| formula | symmetry | system | functional | remark | result |
|---|---|---|---|---|---|
| CuInMo₂O₈ (copper indium molybdenum oxide) | #15 | - | ML-DFT-r2SCAN | - | static εr 22.5 |
| La solute in Ir at 650 K | - | - | ML-DFT-r2SCAN | - | ΔG_seg at grain boundaries -2.20 eV |
| MnSc₂Se₄ (manganese scandium selenide) | #12 | neutral Va_Se center, Se-rich limit | ML-DFT-r2SCAN | - | ΔEf 3.82 eV |
| KCuCa6Si2As2 | P2/m | (001) surface | ML-DFT-r2SCAN | - | surface energy σ 0.29 J m⁻² |
| intermetallic MnCu₂Ag | #225 | - | ML-DFT-r2SCAN | - | elastic shear modulus 36.3 GPa |
| Mo | Im-3m | dilute Sn solute | ML-DFT-r2SCAN | - | heat of solution with respect to the pure elemental solute 0.58 eV |
| Hg | #139 | Si in dilute solid solution | ML-DFT-r2SCAN | - | heat of solution with respect to the pure elemental solute 1.06 eV |
| Hf₂₄P₈H(10-1) surface | #3 | - | ML-r2SCAN+rVV10 | - | surface energy σ 2.37 J m⁻² |
| Sr16Al7Pt17 | P2/m | (001) surface | ML-DFT-r2SCAN | - | WF 2.64 eV |
| C17H18O4 | Cc | - | ML-r2SCAN+rVV10 | - | electron effective mass m* 9.1 mₑ |
| YIr2Zn5In4 | I4/mmm | - | ML-DFT-r2SCAN | - | E_form -0.32 eV/atom |
| BaY5Zn6 | Cmmm | (100) surface | ML-DFT-r2SCAN | - | WF 3.32 eV |
| RaZn(CO₃)Br₂ | #176 | - | ML-DFT-HSE06 | - | estimated energy gap 5.45 eV |
| SeS₂ | #1 | - | ML-r2SCAN and r2SCAN+rVV10 | - | electronic dielectric constant 5.37 |
| amorphous Ge44Ga6Se50 | - | - | ML-r2SCAN+D3 | a learned potential made the glass | per-atom formation energy -0.17 eV/atom |
| K₄Pd(PO₄)₂ | #12 | Va_P center, under the most favorable growth conditions for the defect | ML-r2SCAN with HSE06 band edges | further charges may be stable | formation energy with the Fermi level at midgap 4.79 eV |
| film of IrSn on Si (111) | - | - | ML-r2SCAN with HSE06 band edges | this method failed a lab check | n-SBH 0.66 eV |
| intermetallic TiW | #227 | titanium vacancy diffusion, path: the easiest | ML-r2SCAN on a learned potential's paths | - | activation barrier for hopping 0.48 eV |
| BaSr3YMn3Ni4O16 | Cmmm | - | ML-DFT-PBEsol | - | intrinsic resistivity at 300 K 35.4 micro-ohm cm |
| SrMg₆Ge₂ (strontium magnesium germanide) | #123 | - | ML-DFT-r2SCAN | - | plasma energy 4.78 eV |
| monolayer GaSe on Re(0001) | - | - | ML-r2SCAN+rVV10 with HSE06 band edges | this method failed a lab check | n-SBH 0.74 eV |
| amorphous Cu₆₅Si₃₅ | - | - | ML-DFT-r2SCAN | a learned potential made the glass | energy of formation ΔEf 0.06 eV/atom |
| I41/a SrAu2O4(100) on P-3m1 Mg3Nb6O11(01-12) | - | - | ML-r2SCAN+rVV10 | this method failed a lab check | work of separation per unit area 3.79 J m⁻² |
| Ra₂Nb₂O₇ (radium niobium oxide) | #2 | (001)-oriented surface | ML-DFT-r2SCAN | - | ionization potential 6.10 eV |
| NaSbH₂Cl₈ | #12 | - | ML-r2SCAN+rVV10 | - | mh 3.21 mₑ |
| amorphous 79.5SiO₂–20.5Sc₂O₃ (mol%) | - | - | ML-DFT-r2SCAN | a learned potential made the glass | per-atom formation energy -3.14 eV/atom |
| ScAlCu2Ag4F14 | Cmc21 | - | ML-DFT-HSE06 | - | estimated energy gap 3.48 eV |
| orthorhombic CrB (010)/tetragonal Si₃Ge (110) [diamond structure (100)] | - | - | ML-r2SCAN+rVV10 | this method failed a lab check | work of separation per unit area 4.00 J m⁻² |
| BAl₄Sb₅ | #44 | Be_B center | ML-DFT-HSE06 | further charges may be stable | (0/1−) thermodynamic transition level above the valence band edge 0.01 eV |
| LuCuS₂ (lutetium copper sulfide) | #62 | (101)-oriented surface, from the bulk band edges | ML-DFT-HSE06 | - | ionization potential 6.06 eV |
| Ba₂GaAlTe₅ (barium gallium aluminum telluride) | #36 | evaluated at temperature T = 300 K | ML-r2SCAN+rVV10 | - | kL (no isotope scattering) 0.86 W m-1 K-1 |
| amorphous Ge32S51Se17 | - | - | ML-r2SCAN+rVV10 | a learned potential made the glass | mass per unit volume 3.01 g/cm^3 |